Rough figures, taken from calculations and perturbed at random

hafnium(IV) oxide (space group Pca21), La_Hf center by approximate HSE06 hybrid DFT (remark: the host may rearrange around La_Hf(+1); the host may rearrange around La_Hf(+2)) → transition level above valence band (+2/+1) 0.12 eV
4H-carborundum, diffusion of the Ge_Si-V_Si complex, charge state -2, unpaired electrons: 2 by approximate r2SCAN meta-GGA → migration barrier (within the (0 0 1) plane) 2.79 eV
cubic yttrium sesquioxide, (Hf_Y + Hf_Y) complex by approximate HSE06 hybrid DFT → binding energy (positive if they attract) (between neutral defects) -0.14 eV
bixbyite In2O3 (space group Ia-3), Sn on In's site next to interstitial H by approximate HSE06 hybrid DFT → binding energy (positive if they attract) (between neutral defects) 0.21 eV
HfZrO4 (space group Pc), La on Zr's site next to Mg on Hf's site, an ordered alloy by approximate HSE06 hybrid DFT (remark: the host may rearrange around La_Zr–Mg_Hf(0); the host may rearrange around Mg_Hf(+1); a lower state of Mg_Hf(+1) may be missing) → binding energy (positive if they attract) (La_Zr(-1) + Mg_Hf(+1) → La_Zr–Mg_Hf(0)) 1.44 eV
alpha-aluminum(III) oxide (space group R-3c), (Zn_Al + N_O) complex by approximate HSE06 hybrid DFT (remark: N_O–Zn_Al(+4) may not be converged) → binding energy (positive if they attract) (N_O(+3) + Zn_Al(+1) → N_O–Zn_Al(+4)) 2 eV
rutile germanium(IV) oxide, Au diffusing interstitially, charge state +3 by approximate HSE06 hybrid DFT → migration barrier (along [0 0 1]) 0.72 eV